compound; method; mass density ρm [g/cm^3]
glassy S20Se66Si14; an ML model of a learned potential; 3.25